Neural-network predictions for known or invented materials (not first-principles results):

Task: estimate the ML-DFT-PBEsol result for the (100) facet of PtNiZr4 [I422].
Answer: work function 3.7 eV